# Neural-network predictions for materials that may not exist (not first-principles results)

With ML-r2SCAN, we obtain for Hf₂Zr₈Mn₁₆FeGe₆ (P4/mmm, tetragonal) a plasma frequency of 2.21 eV.
With ML-r2SCAN, we obtain for SrZr₂PdS₃ (Cmmm, orthorhombic) a plasma frequency of 2.38 eV.
Calculations on LaAg₂Ge₁₀Pt₆Rh₃ (R-3m, rhombohedral) with ML-r2SCAN yield a plasma frequency of 3.37 eV.
Calculations on Pt2GeSn2 (P21/m) with ML-r2SCAN yield a plasma frequency of 4.90 eV.
With ML-r2SCAN, we obtain for HfTa₂Nb₄Pd (Cm, monoclinic) a plasma frequency of 4.76 eV.
Calculations on SrAm₂Ti₂O₇ (I4/mmm, tetragonal) with ML-r2SCAN+U yield a plasma frequency of 0.75 eV.
With ML-r2SCAN, we obtain for VW₃P₈ (Cm, monoclinic) a plasma frequency of 2.12 eV.
Calculations on Ti₁₆TeS₂ (C2/m, monoclinic) with ML-r2SCAN yield a plasma frequency of 1.58 eV.
Calculations on TaTiCSe (P63mc) with ML-r2SCAN yield a plasma frequency of 4.46 eV.
Calculations on La₄Se₄N₅F₂ (C222₁, orthorhombic) with ML-r2SCAN+rVV10 yield a plasma frequency of 1.59 eV.
With ML-r2SCAN, we obtain for Sc₃HfIr₈Al₄ (Pm-3m, cubic) a plasma frequency of 3.41 eV.
Calculations on YIr₄ZnGa₂ (R-3m, rhombohedral) with ML-r2SCAN yield a plasma frequency of 4.49 eV.
Calculations on Rb₂Ag₅Au₅ (Pmmm, orthorhombic) with ML-r2SCAN yield a plasma frequency of 5.26 eV.
Calculations on BaCaZn₂Si₂ (P-3m1, trigonal) with ML-r2SCAN yield a plasma frequency of 1.75 eV.
With ML-r2SCAN, we obtain for V3Ga12Ni10Pd5 (P1) a plasma frequency of 2.06 eV.
Calculations on ScFeCo₂Sb₂ (Pmmm, orthorhombic) with ML-r2SCAN yield a plasma frequency of 2.52 eV.
With ML-r2SCAN, we obtain for CrMn2CuN (P-4m2) a plasma frequency of 2.87 eV.
Calculations on BaGa3Ge (I4mm) with ML-r2SCAN yield a plasma frequency of 4.77 eV.
Calculations on La₆Mn₄Si₂W₂C₇ (C2/m, monoclinic) with ML-r2SCAN yield a plasma frequency of 1.32 eV.
Calculations on ScAl₂B₄ (R-3m, rhombohedral) with ML-r2SCAN yield a plasma frequency of 5.04 eV.
With ML-r2SCAN+rVV10, we obtain for La₃NbIr₆W₄ (Pmm2, orthorhombic) a plasma frequency of 3.40 eV.
Calculations on ZrTa₂Ti₃Nb₂Ag (Pnma, orthorhombic) with ML-r2SCAN yield a plasma frequency of 2.87 eV.
With ML-r2SCAN, we obtain for Ba₇Ga₆Ag₄Hg₂Pd₂ (P-1, triclinic) a plasma frequency of 2.15 eV.
Calculations on In₆Sn₂OCl (Fm-3m, cubic) with ML-r2SCAN yield a plasma frequency of 4.10 eV.